Surrogate-model predictions

At the ML-r2SCAN+rVV10 level, the TmMg(110)/Rh(111) interface shows a work of separation per unit area of 4.5 J/m2.

According to ML-r2SCAN+rVV10, Fm-3m HfN(100) on P63/mmc BN(0001) (remark: this method failed a lab check: work of separation) has a work of separation per unit area of 0.5 J/m2.

According to ML-r2SCAN+rVV10, Pnma TiB(001) on Fm-3m ZrO2(111) (remark: this method failed a lab check: work of separation) has a work of separation per unit area of 2.2 J/m2.

At the ML-r2SCAN+rVV10 level, F-43m VFeSb(110) on Pm-3m PbTiO3(100) shows a work of separation per unit area of 1.7 J/m2.

According to ML-r2SCAN+rVV10, the LaRh(001)/CoGa(111) interface has a work of separation per unit area of 3.2 J/m2.

According to ML-r2SCAN+rVV10, P63/mmc SrCuAs(0001) on Cmc21 K2S3(110) has a work of separation per unit area of 1 J/m2.

According to ML-r2SCAN+rVV10, the NbSe2(0001)/VB2(10-12) interface has a work of separation per unit area of 1.8 J/m2.

According to ML-r2SCAN+rVV10, P6/mmm ZrB2(0001) on P4/mbm Hf3Si2(110) has a work of separation per unit area of 6.6 J/m2.

According to ML-r2SCAN+rVV10, Pm-3m ScRh3(110) on P4/mmm NbIr(100) has a work of separation per unit area of 6.4 J/m2.

According to ML-r2SCAN+rVV10, the ZrGe2(001)/Ca2Sn(001) interface (remark: this method failed a lab check: work of separation) has a work of separation per unit area of 1.4 J/m2.

According to ML-r2SCAN+rVV10, R-3m ScAlCO(01-12) on Fm-3m CdO(100) has a work of separation per unit area of 2 J/m2.

At the ML-r2SCAN+rVV10 level, the Mo2C(010)/ZrH2(101) interface shows a work of separation per unit area of 3.1 J/m2.

According to ML-r2SCAN+rVV10, the LaSn3(100)/ScPd3(100) interface has a work of separation per unit area of 3.1 J/m2.

At the ML-r2SCAN+rVV10 level, the Mo3B2(110)/NdOBr(001) interface (remark: this method failed a lab check: work of separation) shows a work of separation per unit area of 0.6 J/m2.

According to ML-r2SCAN+rVV10, the ZrPtGe(001)/AgCd2GaS4(010) interface (remark: this method failed a lab check: work of separation) has a work of separation per unit area of 1.6 J/m2.

At the ML-r2SCAN+rVV10 level, the Ni3Si(111)/AlSb(111)A interface (remark: this method failed a lab check: work of separation) shows a work of separation per unit area of 2.1 J/m2.